# ML estimates (not first-principles results)

Task: estimate the ML-r²SCAN+rVV10 with HSE06 band edges result for monolayer GeS on Ag(100) (remark: this method failed a lab check).
Answer: n-type Schottky barrier 0.78 eV

Q: What does ML-r²SCAN+rVV10 with HSE06 band edges give for monolayer MoS2 on TaS2 (remark: this method failed a lab check)?
A: The n-type Schottky barrier is 1.71 eV.

Task: estimate the ML-r²SCAN+rVV10 with HSE06 band edges result for the Sb(0001)/1L-α-In2Se3 (octahedral In down) contact (remark: this method failed a lab check).
Answer: n-type Schottky barrier -0.39 eV

Task: estimate the ML-r²SCAN+rVV10 with HSE06 band edges result for the Ir(111)/1L-HfS2 contact (remark: this method failed a lab check).
Answer: n-type Schottky barrier 0.58 eV

Task: estimate the ML-r²SCAN+rVV10 with HSE06 band edges result for the NiSi2(110)/1L-PtSe2 contact (remark: this method failed a lab check).
Answer: n-type Schottky barrier 0.82 eV

Task: estimate the ML-r²SCAN+rVV10 with HSE06 band edges result for the Cu3Au(111)/1L-BiOCl contact (remark: this method failed a lab check).
Answer: n-type Schottky barrier -0.17 eV

Q: What does ML-r²SCAN+rVV10 with HSE06 band edges give for the PtTe/1L-BiOI contact (remark: this method failed a lab check)?
A: The n-type Schottky barrier is -0.03 eV.

Task: estimate the ML-r²SCAN+rVV10 with HSE06 band edges result for the Tl(10-10)/1L-SnSe contact (remark: this method failed a lab check).
Answer: n-type Schottky barrier 0.50 eV

Task: estimate the ML-r²SCAN+rVV10 with HSE06 band edges result for the Bi(0001)/1L-SnS2 contact (remark: this method failed a lab check).
Answer: n-type Schottky barrier 0.20 eV

Q: What does ML-r²SCAN+rVV10 with HSE06 band edges give for monolayer SnO on Co(10-10) (remark: this method failed a lab check)?
A: The n-type Schottky barrier is 1.78 eV.

Task: estimate the ML-r²SCAN+rVV10 with HSE06 band edges result for the ZrTe2/1L-h-BN contact (remark: this method failed a lab check).
Answer: n-type Schottky barrier 3.85 eV

Q: What does ML-r²SCAN+rVV10 with HSE06 band edges give for the NiSi2(111)/1L-ZrS3 contact (remark: this method failed a lab check)?
A: The n-type Schottky barrier is 0.12 eV.

Task: estimate the ML-r²SCAN+rVV10 with HSE06 band edges result for the Pd(100)/1L-BiOBr contact (remark: this method failed a lab check).
Answer: n-type Schottky barrier -0.23 eV

Q: What does ML-r²SCAN+rVV10 with HSE06 band edges give for the As(01-12)/1L-HfS2 contact (remark: this method failed a lab check)?
A: The n-type Schottky barrier is 0.25 eV.

Task: estimate the ML-r²SCAN+rVV10 with HSE06 band edges result for the TaC(100)/1L-PtS2 contact (remark: this method failed a lab check).
Answer: n-type Schottky barrier 0.75 eV

Q: What does ML-r²SCAN+rVV10 with HSE06 band edges give for the Sc(0001)/1L-MoSe2 contact (remark: this method failed a lab check)?
A: The n-type Schottky barrier is 0.71 eV.

Q: What does ML-r²SCAN+rVV10 with HSE06 band edges give for the Nb(110)/1L-α-In2Se3 (tetrahedral In down) contact (remark: this method failed a lab check)?
A: The n-type Schottky barrier is 0.49 eV.

Task: estimate the ML-r²SCAN+rVV10 with HSE06 band edges result for monolayer PdSe2 on ZrTe2 (remark: this method failed a lab check).
Answer: n-type Schottky barrier 1.29 eV

Task: estimate the ML-r²SCAN+rVV10 with HSE06 band edges result for monolayer WSi2N4 on TaN(100) (remark: this method failed a lab check).
Answer: n-type Schottky barrier 0.09 eV

Task: estimate the ML-r²SCAN+rVV10 with HSE06 band edges result for monolayer α-In2Se3 (octahedral In down) on AuAl2(111) (remark: this method failed a lab check).
Answer: n-type Schottky barrier -0.44 eV

Task: estimate the ML-r²SCAN+rVV10 with HSE06 band edges result for the NbC(100)/1L-PtTe2 contact (remark: this method failed a lab check).
Answer: n-type Schottky barrier 0.50 eV

Task: estimate the ML-r²SCAN+rVV10 with HSE06 band edges result for the Ti3C2Cl2/1L-α-In2Se3 (tetrahedral In down) contact (remark: this method failed a lab check).
Answer: n-type Schottky barrier 0.59 eV

Task: estimate the ML-r²SCAN+rVV10 with HSE06 band edges result for monolayer WSSe (S side down) on Cu(111) (remark: this method failed a lab check).
Answer: n-type Schottky barrier 0.43 eV

Task: estimate the ML-r²SCAN+rVV10 with HSE06 band edges result for the NbSe2/1L-phosphorene contact (remark: this method failed a lab check).
Answer: n-type Schottky barrier 1.33 eV

Q: What does ML-r²SCAN+rVV10 with HSE06 band edges give for the Ru(0001)/1L-α-In2Se3 (octahedral In down) contact (remark: this method failed a lab check)?
A: The n-type Schottky barrier is -0.34 eV.

Q: What does ML-r²SCAN+rVV10 with HSE06 band edges give for the Cu3Au(111)/1L-BiOBr contact (remark: this method failed a lab check)?
A: The n-type Schottky barrier is -0.33 eV.

Q: What does ML-r²SCAN+rVV10 with HSE06 band edges give for the IrTe2/1L-PdS2 contact (remark: this method failed a lab check)?
A: The n-type Schottky barrier is 0.95 eV.

Task: estimate the ML-r²SCAN+rVV10 with HSE06 band edges result for the Ti3C2Cl2/1L-MoS2 contact (remark: this method failed a lab check).
Answer: n-type Schottky barrier 0.47 eV

Q: What does ML-r²SCAN+rVV10 with HSE06 band edges give for monolayer GeS on Nb(100) (remark: this method failed a lab check)?
A: The n-type Schottky barrier is 1.15 eV.

Q: What does ML-r²SCAN+rVV10 with HSE06 band edges give for monolayer phosphorene on ZrSiSe (remark: this method failed a lab check)?
A: The n-type Schottky barrier is 0.95 eV.

Q: What does ML-r²SCAN+rVV10 with HSE06 band edges give for the NbSe2/1L-PdSe2 contact (remark: this method failed a lab check)?
A: The n-type Schottky barrier is 1.71 eV.

Q: What does ML-r²SCAN+rVV10 with HSE06 band edges give for the PtTe/1L-MoS2 contact (remark: this method failed a lab check)?
A: The n-type Schottky barrier is 0.74 eV.